Rough figures, taken from calculations and perturbed at random

[approximate HSE06] monoclinic HfO2 (P21/c), C on O's site next to Ca on Hf's site: -1/-3 ionization level above the VBM = 4.45 eV